Machine-learning estimates, not calculations

Formula  Functional  Remark  Work of separation [J/m2]
P-3m1 Ba3MgNb2O9(10-12) on Fddd Sc2Te3(001)  ML-r2SCAN+rVV10  -  0.9
Fm-3m Pd(100) on Pm-3m TiIr3(111)  ML-r2SCAN+rVV10  -  4.4
P63/mmc Mo2GaC(0001) on Fd-3m LuIr2(110)  ML-r2SCAN+rVV10  -  5.2
Ta₂Te₃(20-1) [C2/m]/Nb₂C(100) [Pnma]  ML-r2SCAN+rVV10  -  1.7
TiTc(100) [Pm-3m]/Hf₅Te₄(110) [I4/m]  ML-r2SCAN+rVV10  -  2.7
GaN(0001)B [P6₃mc]/AgScO₂(0001) [R-3m]  ML-r2SCAN+rVV10  -  2.9
Sr(10-10) [P6₃/mmc]/Nb(100) [Im-3m]  ML-r2SCAN+rVV10  -  1.6
film of Sc(0001) on TiO₂(001) (anatase structure)  ML-r2SCAN+rVV10  this method failed a lab check: a work of adhesion's change between two substrates  3.1
TaGe₂(0001) [P6₂22]/Nb₅Si₃(110) [I4/mcm]  ML-r2SCAN+rVV10  -  3.8
InGaSb₂(100) [P-4m2] [zincblende (110)]/ZnF₂(110) [P4₂/mnm]  ML-r2SCAN+rVV10  -  0.4